Properties predicted by machine learning for real and hypothetical materials:

When the (001) surface of Li2Sc(HPO4)(PO4) in P21 is calculated with ML-r2SCAN meta-GGA, the E<sub>vac</sub> − E<sub>VBM</sub> is 7.6 eV.
When the (1 1 -1) surface plane of Y<sub>2</sub>O<sub>2</sub>(O<sub>2</sub>) in C2/m, no. 12 is calculated with ML-r2SCAN meta-GGA, the E<sub>vac</sub> − E<sub>VBM</sub> is 5.5 eV.
When a TlAlSnS<sub>4</sub>(1 0 0) slab in I-4, no. 82 is calculated with ML-r2SCAN meta-GGA, the E<sub>vac</sub> − E<sub>VBM</sub> is 6.6 eV.
We ran ML-r2SCAN meta-GGA on an InGa<sub>2</sub>RhO<sub>6</sub>(0 0 1) slab in P2<sub>1</sub>/m, no. 11 and found that its E<sub>vac</sub> − E<sub>VBM</sub> is 5.8 eV.
We ran ML-r²SCAN+rVV10 on the (101) surface of Ta2F7 in P21/m and found that its E<sub>vac</sub> − E<sub>VBM</sub> is 5.0 eV.
We ran ML-r2SCAN meta-GGA on an Al<sub>4</sub>Bi<sub>3</sub>As(0 0 1) slab in I-42m, no. 121 and found that its E<sub>vac</sub> − E<sub>VBM</sub> is 4.9 eV.
When a ZnBeGaSbN<sub>4</sub>(1 1 -1) slab in Pc, no. 7 is calculated with ML-r2SCAN meta-GGA, the E<sub>vac</sub> − E<sub>VBM</sub> is 5.5 eV.
We ran ML-r²SCAN+rVV10 on a Cu<sub>2</sub>CdSeS<sub>4</sub>(0 1 0) slab in Pmn2<sub>1</sub>, no. 31 and found that its E<sub>vac</sub> − E<sub>VBM</sub> is 5.2 eV.
When a Cs<sub>2</sub>Rb<sub>3</sub>IO<sub>6</sub>(1 0 0) slab in C2/m, no. 12 is calculated with ML-r2SCAN meta-GGA, the E<sub>vac</sub> − E<sub>VBM</sub> is 2.5 eV.
We ran ML-r2SCAN meta-GGA on a Li<sub>4</sub>Cu<sub>2</sub>AlSb<sub>2</sub>BS<sub>10</sub>(3 1 0) slab in P222<sub>1</sub>, no. 17 and found that its E<sub>vac</sub> − E<sub>VBM</sub> is 5.1 eV.
When a Na<sub>6</sub>Hf<sub>2</sub>O<sub>7</sub>(0 0 1) slab in P-1, no. 2 is calculated with ML-r²SCAN+rVV10, the E<sub>vac</sub> − E<sub>VBM</sub> is 3.5 eV.
When an AlAs(1 0 0) slab in Pbam, no. 55 is calculated with ML-r2SCAN meta-GGA, the E<sub>vac</sub> − E<sub>VBM</sub> is 5.7 eV.
We ran ML-r²SCAN+U on a TlFeIrO<sub>6</sub>(11-20) slab in P312, no. 149 and found that its E<sub>vac</sub> − E<sub>VBM</sub> is 6.7 eV.
We ran ML-r2SCAN meta-GGA on an Al<sub>5</sub>C<sub>3</sub>N(10-10) slab in P6<sub>3</sub>/mmc, no. 194 and found that its E<sub>vac</sub> − E<sub>VBM</sub> is 4.3 eV.
When a Mg<sub>2</sub>ZnTe<sub>2</sub>Se(11-20) slab in P3m1, no. 156 is calculated with ML-r²SCAN+rVV10, the E<sub>vac</sub> − E<sub>VBM</sub> is 5.9 eV.
We ran ML-r2SCAN meta-GGA on the (111) surface of Li4Ge5O12 in P-1 and found that its E<sub>vac</sub> − E<sub>VBM</sub> is 6.6 eV.